# A fitted model's guesses (not simulated directly)

Compound  Symmetry  Functional  Mean electron mass [m_e]
monoclinic La2MnSnO6  C2/m  ML-r²SCAN+U  0.6
orthorhombic CuMoO4  Pnma  ML-r2SCAN  11
monoclinic NaCa2YCl8  P2/m  ML-r²SCAN+rVV10  3
trigonal Hg3ZnS4  P3121  ML-r2SCAN  0.19
Cs7NaPb4S12  P21/c  ML-r2SCAN  0.7
triclinic C12H8F2OS  P-1  ML-r²SCAN+rVV10  6
rhombohedral Ni3Fe6TeO15  R-3  ML-r²SCAN+U  9
tetragonal CrNbWO6  P42nm  ML-r²SCAN+U  1.8
monoclinic ZnSi3SnHg3Se4  P2/m  ML-r²SCAN+rVV10  0.25
orthorhombic SbF5  P212121  ML-r²SCAN+rVV10  0.8
SrMg3Cu9SiN7  I41/a  ML-r2SCAN  0.5
orthorhombic CsCuTiSeS2  C2221  ML-r²SCAN+rVV10  2.0
orthorhombic BiSc3S6  Pnma  ML-r²SCAN+rVV10  1.3
Ge3BiAs4HO16  I-43m  ML-r2SCAN  1.1
rhombohedral Ag3Sc3ThSe8  R-3m  ML-r2SCAN  1.1
triclinic Sc17AlMo3O36  P1  ML-r2SCAN  16
monoclinic K2AcPuSe4  P2/m  ML-r²SCAN+rVV10  15
orthorhombic RbAc2F7  Cmmm  ML-r2SCAN  0.6
monoclinic MgMn(SO4)2  C2/m  ML-r²SCAN+U  0.8
orthorhombic HfV2MoO10  Pmn21  ML-r²SCAN+rVV10  1.4
tetragonal CaLa2Te4  I-42d  ML-r²SCAN+rVV10  0.7
rhombohedral NaSmS2  R-3m  ML-r²SCAN+rVV10  0.5
tetragonal CaPuO2Br  P4/mmm  ML-r2SCAN  3
tetragonal Ca2O(SeO4)  P4mm  ML-r2SCAN  0.7